Machine-learning estimates, not calculations

monoclinic HfO2 (No. 14), complex formed by an As-on-Hf substitution and a vanadium interstitial by ML-HSE06 (remark: shallow levels aren't counted) => (-1/0) defect level above the top of the valence band 4.08 eV
diamond cubic Si (No. 227), complex formed by substitutional P and a H interstitial (P_{Si}–H_{i}) by estimated HSE06 (remark: shallow levels aren't counted) => (0/+2) defect level above the top of the valence band 0.08 eV
θ-Al2O3 (No. 12), complex formed by a Nb-on-Al substitution and a Co interstitial (Nb_{Al}–Co_{i}) by surrogate HSE06 => binding energy of the complex for (Nb_{Al}–Co_{i})′ formed from Nb_{Al}^{×} + Co_{i}′ (positive = bound) 1.18 eV
monoclinic ZrO2 (P21/c), Al on Zr's site next to Li on Zr's site by ML-predicted HSE06 => binding energy of the complex for (Al_{Zr}–Li_{Zr})^{×} formed from Al_{Zr}^{×} + Li_{Zr}^{×} (positive = bound) 1.37 eV
periclase (MgO), complex formed by a Ge-on-Mg substitution and a Re-on-Mg substitution (Ge_{Mg}–Re_{Mg}) by surrogate HSE06 => binding energy of the complex for EF at midgap (positive = bound) -0.85 eV
zinc-blende InP (No. 216), complex formed by a Cu-on-In substitution and a Sn-on-In substitution (Cu_{In}–Sn_{In}) by ML-predicted HSE06 => binding energy of the complex for (Cu_{In}–Sn_{In})′ formed from Cu_{In}′′ + Sn_{In}^{•} (positive = bound) 0.57 eV
Ga2O3 (No. 12), diffusion of O-site C via O vacancies, β-phase, 2- charge state by estimated r2SCAN => migration barrier 3.57 eV
TiO2 (P42/mnm), Pt migration by the interstitial mechanism, rutile, charge +4 by ML-predicted HSE06 => migration barrier 1.83 eV
4H-SiC (P63mc), I on C's site next to Ti on C's site by ML-estimated HSE06 (remark: shallow levels aren't counted) => (+2/+3) defect level above the top of the valence band 1.76 eV
wurtzite GaN, complex formed by a C-on-Ga substitution and a Mn interstitial (C_{Ga}–Mn_{i}) by ML-estimated HSE06 => binding energy of the complex for (C_{Ga}–Mn_{i})^{•••} formed from C_{Ga}^{•} + Mn_{i}^{••} (positive = bound) 0.81 eV